Surrogate-model predictions

Crystal & Symmetry & System & Functional & Remark & Result \\
\hline
cubic Y2O3 & - & nearest-neighbor pair of a N atom at an interstitial site and a P atom occupying an O site & ML-estimated HSE06 & - & binding energy for all-neutral constituents 2.23 eV \\
zinc-blende InP & - & C(P) diffusing via V(P) with charge +2 & ML-estimated r2SCAN & - & migration barrier 2.29 eV \\
ZrO2 & P42/nmc & migration of interstitial Au, tetragonal, charge +3 & estimated HSE06 & - & migration barrier 2.38 eV \\
garnet Y3Al5O12 & - & B_int carrying total charge -1 & ML-predicted HSE06 & - & energy barrier for diffusion (excluding formation) 1.43 eV \\
m-HfO2 & - & Ba_Hf-Ni_i complex & surrogate HSE06 & shallow levels aren't counted & -1/-2 thermodynamic level (from VBM) 3.72 eV \\
sinoite (Si2N2O) & - & Si_O-V_O pair & ML-predicted HSE06 & - & stabilization energy of the pair in Si_O(-1) + v_O(0) → Si_O–v_O(-1) 0.73 eV \\
wurtzite GaN & - & carbon at a nitrogen site paired with titanium at a gallium site & surrogate HSE06 & - & defect-pair binding energy for C_N(-1) + Ti_Ga(+1) → C_N–Ti_Ga(0) 0.75 eV \\
diamond & - & Cu at an interstitial site adjacent to Al substituting for C & estimated HSE06 & - & binding energy for Al_C(0) + Cu_i(+1) → Al_C–Cu_i(+1) 1.22 eV \\
InGaZnO4 & P2/m & complex of substitutional Ta on the In sublattice and an O vacancy, an ordered alloy & estimated HSE06 & shallow levels aren't counted & distance of the +4/+2 level below the conduction band 0.83 eV \\
θ-Al2O3 & - & As on the O site next to substitutional Ga on the Al sublattice & estimated HSE06 & shallow levels aren't counted & location of ε(+2/+1) above the valence band edge 1.29 eV \\
zinc-blende SiGe & F-43m & calcium at a silicon site next to a Be_i interstitial, an ordered alloy & ML-predicted HSE06 & shallow levels aren't counted & +1/0 charge-state transition energy above the VBM 0.25 eV \\
GeO2 & - & W interstitial with charge +6, α-quartz & ML-estimated HSE06 & - & activation energy for migration 1.65 eV \\